Surrogate-model predictions

estimated HSE06 run on α-quartz SiO2 (P3221), Hf_Si-Nb_Si complex finished: pairing energy for neutral pair from neutral constituents (positive = bound) = 0.23 eV
estimated HSE06 run on hafnium zirconium oxide (HfZrO4) (Pc), K_Hf-Ta_Hf complex, long-range-ordered alloy finished: pairing energy for (K_Hf-Ta_Hf)′′′′′′ from K_Hf′′′ + Ta_Hf′′′ (positive = bound) = -0.86 eV
estimated HSE06 run on gallium nitride (GaN), Zr_Ga-K_i complex finished: pairing energy for (Zr_Ga-K_i)× from Zr_Ga• + K_i• + 2 e⁻ (positive = bound) = -0.34 eV
ML-HSE06 run on hafnon (HfSiO4), Ta_Si-F_i complex finished: pairing energy for (Ta_Si-F_i)•• from Ta_Si• + F_i• (positive = bound) = 0.02 eV
ML-estimated HSE06 run on diamond (C), In_C-Cu_i complex finished: pairing energy for Fermi level at the valence band maximum (positive = bound) = 0.69 eV
ML-predicted HSE06 run on HfO2 (Pca21), Sc on Hf's site next to interstitial Ni finished: pairing energy for (Sc_Hf-Ni_i)• from Sc_Hf′ + Ni_i•• (positive = bound) = 0.71 eV
ML-predicted HSE06 run on 4H-SiC (P63mc), S_C-S_Si complex finished: pairing energy for neutral pair from neutral constituents (positive = bound) = 1.82 eV
estimated HSE06 run on β-Si3N4, B_Si-In_Si complex finished: pairing energy for neutral pair from neutral constituents (positive = bound) = 0.9 eV
ML-HSE06 run on gallium arsenide (GaAs), K_Ga-Te_As complex finished: pairing energy for Fermi level at the conduction band minimum (positive = bound) = 0.79 eV
ML-estimated HSE06 run on romarchite (SnO), Ag_Sn-Sb_Sn complex finished: pairing energy for (Ag_Sn-Sb_Sn)× from Ag_Sn′ + Sb_Sn• (positive = bound) = 0.32 eV
estimated HSE06 run on diamond-cubic Ge (Fd-3m), S on Ge's site next to interstitial Li finished: pairing energy for (S_Ge-Li_i)′ from S_Ge× + Li_i• + 2 e⁻ (positive = bound) = 0.65 eV
ML-HSE06 run on corundum (Al2O3), Na_Al-F_i complex finished: pairing energy for neutral pair from neutral constituents (positive = bound) = 1.51 eV
estimated HSE06 run on hexagonal La2O3 (P-3m1), In on La's site next to Zr on La's site finished: pairing energy for (In_La-Zr_La)• from In_La× + Zr_La• (positive = bound) = 0.28 eV
ML-predicted HSE06 run on rhombohedral LaAlO3, V_Al-V_Al complex finished: pairing energy for Fermi level at the valence band maximum (positive = bound) = -1.43 eV
ML-HSE06 run on bixbyite In2O3, W_In-Be_i complex finished: pairing energy for neutral pair from neutral constituents (positive = bound) = -0.53 eV
ML-predicted HSE06 run on aluminum nitride (AlN), S_N-Ni_i complex finished: pairing energy for Fermi level at the conduction band minimum (positive = bound) = 0.87 eV